crystal; space group; system; functional; remark; result
SrMoO4(001) (scheelite type)–Pt(001) interface; -; -; ML-r²SCAN+rVV10 with HSE06 band edges; -; n-type SBH 1.60 eV
B4CrSc; #55; -; ML-DFT-r2SCAN; -; E_f -0.72 eV/atom
C13Ge4Si9; #1; temperature: 300; ML-DFT-r2SCAN; -; κL (avg., isotopically pure, 300 K, r2SCAN-BTE) 190 W/(m K)
ordered KCl0.8I0.2; #2; -; ML-DFT-HSE06; -; predicted E_gap 5.55 eV
Pm-3m MgPd(110) on Fm-3m Mg2Ge(110); -; -; ML-r²SCAN+rVV10 with HSE06 band edges; this method failed a lab check; n-type SBH 0.11 eV
At6LuRb3; #139; -; ML-r²SCAN+rVV10; -; E_f -1.40 eV/atom
Nd2Ta4TlRu2Pb; P4mm; -; ML-DFT-r2SCAN; -; shear elastic modulus 42.0 GPa
Fm-3m LiBr(110) on I4/mmm Ca4Bi2O(001), fit 2; -; -; ML-r²SCAN+rVV10; this method failed a lab check; work of separation W_sep 0.43 J/m²
BiCoO5Sb; #2; neutral vacancy on the O sublattice (V_O), oxygen chemical potential at its upper limit; ML-r²SCAN+U; -; formation energy 2.69 eV
amorphous Al40Si35Sr25 oxide; -; -; ML-DFT-r2SCAN; a learned potential made the glass; energy of formation (E_form) -3.15 eV/atom
glassy Zr28.4Ta4.2O67.4; -; -; ML-DFT-r2SCAN; a learned potential made the glass; static dielectric constant 23.8
Ca(OH)2; Pnma; (101) surface, from the bulk band edges; ML-DFT-HSE06; -; VBM depth below vacuum 6.60 eV
interface between YCu5 and InP(100); -; -; ML-r²SCAN with HSE06 band edges; this method failed a lab check; n-type SBH 0.10 eV
amorphous Sb69S31; -; -; ML-r²SCAN+D3; a learned potential made the glass; energy of formation (E_form) -0.05 eV/atom
amorphous Al47Si39La14 oxynitride with 10% N; -; -; an ML model of a learned potential; -; ρ 3.31 g/cm3
Ta2C(0001) [P-3m1]/BN(0001) [P63/mmc] stack; -; -; ML-r²SCAN+rVV10 with HSE06 band edges; this method failed a lab check; n-type SBH 2.35 eV
Sr4PdSn3O12; P-1; -; ML-DFT-r2SCAN; without LO-TO splitting; top zone-centre optical mode 748 1/cm
ZnS(110) [F-43m]/BiInO3(100) [Pna21] heterointerface; -; -; ML-r²SCAN+rVV10 with HSE06 band edges; -; valence band step from BiInO3 to ZnS 0.71 eV
BO32Ru16S16Tl7; #164; -; ML-DFT-r2SCAN; -; shear elastic modulus 24.6 GPa
glassy SiSbSe (atomic ratio Si:Sb:Se = 22:22:56); -; -; ML-r²SCAN+rVV10; a learned potential made the glass; formation energy relative to the pure elements -0.27 eV/atom
glassy Zr31.2Al1.3Si1O66.4; -; -; ML-r²SCAN+rVV10; a learned potential made the glass; ρ 5.36 g/cm3
BaLaSn2; I4mm; -; ML-DFT-r2SCAN; -; bulk modulus 39.5 GPa
two-layer Hf2NiTe4 slab; -; -; ML-r²SCAN+rVV10; this method failed a lab check; ideal work of separation 0.346 J/m²
O4RbScSi; #33; -; ML-DFT-HSE06; -; optical dielectric constant 2.53